Predictions of a model fitted to DFT (not first-principles results).

Compound & Space group & Method & Birefringence (λ = 589 nm) \\
\hline
CaY2Te4 & P2/m & ML-r²SCAN+rVV10 shifted to the HSE06 gap & 0.3 \\
trigonal V$_{3}$ZrBr$_{7}$ & P3m1 & ML-r²SCAN+U+rVV10 shifted to the HSE06 gap & 0.21 \\
tetragonal RbLiBaGeS$_{4}$ & I$\bar{4}$ & ML-r²SCAN shifted to the HSE06 gap & 0.04 \\
triclinic AlGa$_{3}$Ag$_{4}$S$_{8}$ & P$\bar{1}$ & ML-r²SCAN shifted to the HSE06 gap & 0.07 \\
trigonal Na$_{18}$Cu$_{2}$NiF$_{24}$ & P3m1 & ML-r²SCAN+U shifted to the HSE06 gap & 0.008 \\
In2MgF8 & I422 & ML-r²SCAN shifted to the HSE06 gap & 0.010 \\
La16Cr8SnRu7O40 & I-4m2 & ML-r²SCAN+U shifted to the HSE06 gap & 0.4 \\
tetragonal RbAsSeS$_{2}$ & P4/mmm & ML-r²SCAN+rVV10 shifted to the HSE06 gap & 0.8 \\